magnesium beryllium selenide MgBeSe2 (P3m1) by ML-r²SCAN+rVV10 shifted to the HSE06 gap → Abbe number 19.2
CaY6OsPb3Br18 (P-3m1) by ML-r²SCAN+rVV10 shifted to the HSE06 gap → Abbe number 11.3
CsMnF3 (P63/mmc) by ML-r²SCAN+U shifted to the HSE06 gap → Abbe number 76
Rb2SbAt4S8Cl9 (P21/m) by ML-r²SCAN+rVV10 shifted to the HSE06 gap → Abbe number 6.7
KDP (KH2PO4) (P2_1/m) by ML-r²SCAN shifted to the HSE06 gap → Abbe number 89
potassium silver magnesium fluoride K2AgMg2F7 (I4/mmm) by ML-r²SCAN shifted to the HSE06 gap → Abbe number 83
cadmium zirconium fluoride Cd2ZrF8 (I-42m) by ML-r²SCAN+U shifted to the HSE06 gap → Abbe number 73
barium ytterbium indium oxide BaYb2In2O7 (P1) by ML-r²SCAN shifted to the HSE06 gap → Abbe number 45.2
potassium magnesium yttrium sulfide KMgYS3 (Cmcm) by ML-r²SCAN shifted to the HSE06 gap → Abbe number 18.5
C15H17F2FrO2 (P1) by ML-r²SCAN+rVV10 shifted to the HSE06 gap → Abbe number 35.0
Bi2Mg9Te6 (P-4m2) by ML-r²SCAN+rVV10 shifted to the HSE06 gap → Abbe number 7.7
C5H6BiCl4N (Cc) by ML-r²SCAN+rVV10 shifted to the HSE06 gap → Abbe number 20.9
K2BaZn2Se4 (Pca21) by ML-r²SCAN+rVV10 shifted to the HSE06 gap → Abbe number 12.0
C13H15Cl4NO4 (P2_1) by ML-r²SCAN+rVV10 shifted to the HSE06 gap → Abbe number 34.8
CsRbAl2H16N8 (P4/n) by ML-r²SCAN+rVV10 shifted to the HSE06 gap → Abbe number 45.7
actinium plutonium oxide Ac2PuO6 (Pnnm) by ML-r²SCAN shifted to the HSE06 gap → Abbe number 23.4
SrCaHf2O6 (Pmn21) by ML-r²SCAN shifted to the HSE06 gap → Abbe number 44.5
Rb3Sr2PaO6 (C2/m) by ML-r²SCAN shifted to the HSE06 gap → Abbe number 41.7
C6H12N2O8Te2 (P-1) by ML-r²SCAN+rVV10 shifted to the HSE06 gap → Abbe number 31.5
Sr2Sc2Al3BrN6 (C2/c) by ML-r²SCAN shifted to the HSE06 gap → Abbe number 21.0
ZnHgSb2Cl14 (Imma) by ML-r²SCAN+rVV10 shifted to the HSE06 gap → Abbe number 17.3
C2H6KO10As2V2 (P-1) by ML-r²SCAN+U+rVV10 shifted to the HSE06 gap → Abbe number 33.4
Li3IBr2 (P-3m1) by ML-r²SCAN shifted to the HSE06 gap + spin-orbit coupling → Abbe number 31.3
zinc indium gallium oxide Zn2InGaO5 (P6_3/mmc) by ML-r²SCAN shifted to the HSE06 gap → Abbe number 23.7